compound & space group & system & method & remark & result \\
\hline
tetragonal V$_2$Ir$_3$Ga & P4/mmm & - & ML-DFT (r2SCAN) & - & spontaneous magnetization 0.046 T \\
tetragonal TbMn$_2$Si$_2$ & I4/mmm & - & ML-DFT (r2SCAN) & - & Pugh's ductility index (B/G) 1.36 \\
orthorhombic lead monoxide (PbO) & Pbcm & Gd substitutional on Pb (Gd$_{\mathrm{Pb}}$) & ML-hybrid DFT (HSE06) & further charges may be stable; 4f levels left out & (+/0) defect level below the bottom of the conduction band 0.03 eV \\
triclinic C$_{10}$H$_8$Cl$_4$N$_2$Zn & P$\bar{1}$ & - & ML-DD-r²SCANH with spin-orbit coupling & - & E$_g$^dir − E$_g$ (DD-r2SCANH) 0.039 eV \\
trigonal SrCaNb$_2$As$_2$O$_{12}$ & P312 & - & ML-DFT (r2SCAN) & - & estimated V(∂E$_g$^dir/∂V) -0.83 eV \\
Np4Pa2CoCl15 & Pnnm & - & ML-DFT (r2SCAN) & - & elastic tensor component C$_{12}$ 18 GPa \\
cubic WBe$_2$ & Fd$\bar{3}$m & - & ML-DFT (r2SCAN) & - & Debye velocity 4.66 km s⁻¹ \\
monoclinic AuW$_6$Se$_6$ & C2/m & - & ML-r²SCAN+rVV10 & - & interband ε$_2$ at 0.75 eV 4.08 \\
PdAlGa & P-62m & - & ML-DFT (r2SCAN) & - & reflectance at 650 nm 64.1 % \\
orthorhombic SrLaCu$_5$P$_4$Os$_5$ & Amm2 & - & ML-DFT (r2SCAN) & - & reflectance at 550 nm 48.0 % \\
NiCuMgF6 & P42nm & - & ML-DFT (r2SCAN) & - & effective mass of conduction electrons within the a–b plane 9.5 m0 \\
rhombohedral La$_8$PtSe$_4$Po$_3$ & R$\bar{3}$m & - & ML-r²SCAN+rVV10 & - & elastic tensor component C$_{44}$ 45.0 GPa \\
tetragonal PtRe$_2$Cu & P4mm & - & ML-DFT-PBEsol & - & D(E$_F$) 0.62 per eV per atom \\
tetragonal LaCo$_2$B$_2$ & I4/mmm & - & ML-DFT (r2SCAN) & - & Young's modulus (Y) 222 GPa \\
monoclinic Tl$_3$Mn$_2$SbS$_6$ & C2/m & - & ML-r²SCAN+rVV10 & - & formation enthalpy with spin-orbit coupling -0.60 eV atom⁻¹ \\
P63/mmc Cd(10-10) on Pnma NiGe(001) & - & - & ML-r²SCAN+rVV10 & - & contact potential -0.47 eV \\
Li3GaGeO5 & Pna21 & - & ML-hybrid DFT (HSE06) & - & refractive index 1.69 \\
Ca7YGa8Ge8 & C2/m & - & ML-DFT (r2SCAN) & - & density of states at the Fermi level 0.290 per eV per atom \\
ZnSi64 & R-3m & Mn on Si's site & ML-r²SCAN, against HSE06's band edges & - & distance of the deepest charge transition level from the closer band edge 0.287 eV \\
BH19C6N6O4 & P1 & - & ML-r²SCAN+rVV10 & - & effective electron mass in the c direction 3.5 m0 \\
tetragonal La$_2$CaTe$_4$ & I$\bar{4}$2d & - & ML-DFT (r2SCAN) & - & F$_{vib}$ including zero-point energy at 298 K -60 meV atom⁻¹ \\
cubic LaYPdAu & F$\bar{4}$3m & - & ML-DFT (r2SCAN) & - & dip position in the reflection spectrum 549 nm \\
orthorhombic MgY$_6$Fe$_5$ & Immm & - & ML-DFT (r2SCAN) & - & interband ε$_2$ at 0.75 eV 35.6 \\
monoclinic Cu$_2$(SH)$_3$Cl & P2$_1$/m & - & ML-r²SCAN+rVV10 shifted to the HSE06 gap & - & direct-transition absorption onset at α = 10 × 10⁴ cm⁻¹ 2.74 eV \\